Machine-learning estimates, not calculations

Diffusing Au interstitials with charge 0 in BeO (wurtzite) was studied in ML-predicted r2SCAN, where its diffusion barrier equals 0.75 eV.

Within ML-r2SCAN, mobile interstitial W in the +2 charge state in zinc-blende ZnSe is found to have a long-range migration barrier of 1.21 eV.

The Mn interstitial in the first coordination shell of an interstitial N atom in c-Si was studied in ML-predicted HSE06, where its binding energy for E_F pinned at mid-gap equals 2.12 eV.

Co at an interstitial site adjacent to the Al-on-Mg substitution in MgO [Fm-3m] was studied in ML-predicted HSE06, where its complex binding energy for total charge +4 equals -1.04 eV.

The nearest-neighbour configuration of a single Te atom replacing O and Ni substituting for Al in α-Al2O3 was studied in ML-HSE06, where its stabilization energy of the pair in Ni_Al(+1) + Te_O(+3) → Ni_Al–Te_O(+4) equals 1.64 eV.

Within ML-predicted r2SCAN, interstitial Cr, q = +2 in GaN [P63mc] (wurtzite) is found to have a migration barrier of 1.72 eV.

Within estimated HSE06, an extra, interstitial O atom beside a F interstitial in bixbyite In2O3 is found to have a binding energy (positive if they attract) (between neutral defects) of 0.77 eV.

A single O vacancy and the Se_O substitutional defect side by side in orthorhombic Si2N2O was studied in surrogate HSE06 (remark: shallow levels aren't counted), where its E_C − ε(-1/-2) equals 0.81 eV.